Surrogate-model predictions (not calculations)

schafarzikite-type CoSb2O4 was studied in ML-r2SCAN+U and HSE06, where its high-frequency dielectric constant equals 4.37.
single-layer PtTe2 contacted by Y (0001) was studied in ML-r2SCAN+rVV10, where its work of adhesion W_adh for rigid separation equals 2.14 J m-2.
Y8ZnGa2 (space group #12) was studied in ML-DFT (r2SCAN), where its ħω_p equals 1.69 eV.
F and O on each other's sites in Cu2(VO4)F (space group #15) (charge: 0) was studied in ML-DFT (r2SCAN), where its ΔE for site exchange of a nearby atom pair equals 1.12 eV.
Within ML-r2SCAN with HSE06 band edges, Nb4N5/Ge (111) (remark: this method failed a lab check) is found to have an n-type barrier height of 0.67 eV.
the BaSrNi3(01-12) surface (space group #156) was studied in ML-r2SCAN+rVV10, where its surface energy γ equals 0.77 J m-2.
Within ML-r2SCAN+rVV10, Li2HgGeTe3F (space group #8) (300 K) is found to have an isotopically pure κph of 0.93 W/(m·K).
Within ML-DFT (r2SCAN), Mg8ZnCo7P8 (space group Pmmm) is found to have a rigidity modulus of 69 GPa.
Within ML-DFT (r2SCAN), Sr2PdCu4Ge3 (space group #163) is found to have a bulk modulus B0 of 77 GPa.
Within ML-DFT (r2SCAN), a neutral C monovacancy (v(C)) in Hf2V4Rh3C3 (space group #15) (C-rich growth conditions) is found to have an energy of formation of 2.11 eV.
Within ML-DFT (r2SCAN), AuMo6Te6 (space group #5) is found to have an electron-phonon resistivity at 300 K of 214 μΩ-cm.
Within ML-HSE06 on a learned potential's paths, Sb diffusion via vacancies in Rb2KGaSb2 (space group #72) (ion charge: -3, path: the easiest) is found to have a migration barrier of 0.97 eV.
Within ML-HSE06 with spin–orbit coupling, the Hg0.4375Cd0.5625S/In0.3125Al0.6875Sb interface, strained to InAs (001) (remark: this method failed a lab check) is found to have a band offset CBM(In0.3125Al0.6875Sb) − CBM(Hg0.4375Cd0.5625S) of 1.43 eV.
Sr7Ca7Po14Te2Pb (space group P-1) was studied in ML-r2SCAN+rVV10, where its formation energy equals -1.61 eV/atom.
Within ML-RPBE, the Cu2Pd3Se4(10-1) surface (space group #4) is found to have a DFT (RPBE) adsorption energy for O* of 1.95 eV.
CuS2/Si (111), with Zr segregated at the interface was studied in ML-r2SCAN with HSE06 band edges (remark: this method failed a lab check), where its n-type barrier height equals 0.20 eV.
Within ML-DFT (r2SCAN), crystalline MoTiC2 deposited on a-Al2O3, with 2 interfacial O atoms per nm² (remark: a learned potential made the glass) is found to have a work of adhesion Wad for rigid separation of 2.24 J m-2.
Li2Cd3Ge3P4S4 (space group #81) (temperature: 300) was studied in ML-DFT (r2SCAN), where its direction-averaged phonon thermal conductivity of the isotopically pure crystal at 300 K from the Boltzmann transport equation with r2SCAN equals 7.0 W/(m·K).
Hg0.4375Cd0.5625S/GaAs0.5Sb0.5 on Al0.25Ga0.75As(001) was studied in ML-HSE06 with spin–orbit coupling (remark: this method failed a lab check), where its band offset VBM(Hg0.4375Cd0.5625S) − VBM(GaAs0.5Sb0.5) equals -1.43 eV.
Within ML-r2SCAN on a learned potential's paths, Ca diffusion via vacancies in Ca5Al6Pd6 (space group #166) (path: the easiest) is found to have a migration barrier of 0.72 eV.
V4OCl5 (space group #31) was studied in ML-hybrid DFT (HSE06), where its predicted VBM–CBM gap equals 3.06 eV.
Within ML-r2SCAN+rVV10, a neutral Se monovacancy (V(Se)) in Y2GeSe4 (space group #227) (Se-rich growth conditions) is found to have an energy of formation of 3.58 eV.
Within ML-DFT (r2SCAN), Tl-doped Al at 800 K is found to have a GB segregation free energy of -0.74 eV.
Within ML-r2SCAN+rVV10, Pbca HfO2(010) on I41md TaP(101) (remark: this method failed a lab check) is found to have a work of separation W_sep of 2.08 J m-2.
amorphous Al58Sr42 oxynitride with 55% N was studied in ML-DFT (r2SCAN) (remark: a learned potential made the glass), where its static relative permittivity equals 12.4.
the RbNbTeO6(0001) surface (space group #149) was studied in ML-DFT (r2SCAN), where its E_vac − E_VBM equals 5.49 eV.
Within ML-DFT (r2SCAN), the PbNb2O6(100) surface (space group #15) is found to have a surface energy γ of 0.51 J m-2.
Within ML-r2SCAN+rVV10 with HSE06 band edges, hexagonal CdS (11-20) covered by rhombohedral Bi (01-12) (remark: this method failed a lab check) is found to have an n-type barrier height of 0.39 eV.
Al3Cu3Ni5Te (space group #139) was studied in ML-DFT (r2SCAN), where its average linear thermal expansivity at T = 300 K equals 14.7 10⁻⁶/K.
Li4UMn2BiSe8 (space group #2) was studied in ML-DFT (r2SCAN), where its predicted VBM–CBM gap equals 0.61 eV.
amorphous In–Ge–Te (11 at.% In, 10 at.% Ge and 79 at.% Te) was studied in ML-r2SCAN+rVV10 (remark: a learned potential made the glass), where its gravimetric density equals 5.66 g/cm³.
Within ML-r2SCAN+rVV10, Fr4Br3Cl (space group #221) is found to have a hole effective mass mp* of 2.24 m_e.